Values estimated by a neural network for possibly hypothetical materials.

## BaAgAs (space group P4/nmm)
ML-r2SCAN results
electron effective mass: 0.20 m0

## CsZrNO4 (space group P-1)
ML-r2SCAN+rVV10 results
electron effective mass: 8 m0

## Li2CrO3 (space group C2/c)
ML-r2SCAN+U+rVV10 results
electron effective mass: 8 m0

## ScAlGeO<sub>5</sub> (space group Pbam)
ML-r2SCAN results
electron effective mass: 0.8 m0

## Ag6 As1 Br4 F12 V1 (space group Pmmn)
ML-r2SCAN results
electron effective mass: 7 m0

## BaErCuS3 (space group Cmcm)
ML-r2SCAN results
electron effective mass: 0.6 m0

## RbNa2PaO4 (space group Fmmm)
ML-r2SCAN results
electron effective mass: 13 m0

## Gd<sub>2</sub>CuO<sub>4</sub> (space group Cmce)
ML-r2SCAN results
electron effective mass: 1.3 m0

## GeTeS<sub>4</sub> (space group C2)
ML-r2SCAN+rVV10 results
electron effective mass: 0.7 m0

## InMoO<sub>2</sub>(PO<sub>4</sub>) (space group Fddd)
ML-r2SCAN results
electron effective mass: 3 m0

## RbSrVO<sub>4</sub> (space group Pnma)
ML-r2SCAN results
electron effective mass: 6 m0

## CsTi<sub>3</sub>Si<sub>2</sub>O(PO<sub>4</sub>)<sub>6</sub> (space group C2/c)
ML-r2SCAN+U results
electron effective mass: 12 m0

## Ba<sub>2</sub>ScNpS<sub>6</sub> (space group P2<sub>1</sub>/c)
ML-r2SCAN+rVV10 results
electron effective mass: 5 m0

## HfZr<sub>2</sub>Cu<sub>12</sub>S<sub>12</sub> (space group I-42m)
ML-r2SCAN results
electron effective mass: 0.9 m0

## K<sub>2</sub>RhH<sub>2</sub>F<sub>8</sub> (space group P2<sub>1</sub>/c)
ML-r2SCAN results
electron effective mass: 38 m0

## Sr<sub>3</sub>CaNbO<sub>6</sub> (space group R-3c)
ML-r2SCAN results
electron effective mass: 2.5 m0

## Cs<sub>2</sub>LiBi (space group Cmcm)
ML-r2SCAN+rVV10 results
electron effective mass: 0.19 m0

## Cs7URe6AgS18 (space group P21/c)
ML-r2SCAN+rVV10 results
electron effective mass: 18 m0

## Li<sub>2</sub>HgGeSe<sub>4</sub> (space group Pmn2<sub>1</sub>)
ML-r2SCAN results
electron effective mass: 0.22 m0

## RbBiCl<sub>4</sub> (space group C2/c)
ML-r2SCAN+rVV10 results
electron effective mass: 2.3 m0

## C11H9N5S (space group P-1)
ML-r2SCAN+rVV10 results
electron effective mass: 6 m0

## CaCo2O4 (space group Pnma)
ML-r2SCAN results
electron effective mass: 1.8 m0

## GaH2C2N3Cl4 (space group P1)
ML-r2SCAN+rVV10 results
electron effective mass: 6 m0

## Sn<sub>2</sub>BiO<sub>3</sub>(PO<sub>4</sub>) (space group Cm)
ML-r2SCAN results
electron effective mass: 0.9 m0

## Fe<sub>2</sub>VO<sub>5</sub> (space group P3m1)
ML-r2SCAN+U results
electron effective mass: 7 m0

## Rb3Li2Si5IO12 (space group P-1)
ML-r2SCAN results
electron effective mass: 0.5 m0

## TeH7C9N2ClO (space group P4bm)
ML-r2SCAN+rVV10 results
electron effective mass: 4 m0

## Na<sub>2</sub>NiCl<sub>4</sub> (space group Cmmm)
ML-r2SCAN+U results
electron effective mass: 7 m0

## LiAmF<sub>4</sub> (space group I4<sub>1</sub>/a)
ML-r2SCAN results
electron effective mass: 35 m0

## Li<sub>3</sub>BiO<sub>4</sub> (space group P2/c)
ML-r2SCAN results
electron effective mass: 0.6 m0

## CaNiF<sub>4</sub> (space group P1)
ML-r2SCAN results
electron effective mass: 22 m0

## Eu<sub>2</sub>SiO<sub>3</sub>Cl<sub>2</sub> (space group Cmme)
ML-r2SCAN results
electron effective mass: 0.5 m0